Q: What does ML-r2SCAN shifted to the HSE06 gap give for Ba2Cu2GaF11 in P32?
A: The estimated onset above band gap is 0.03 eV.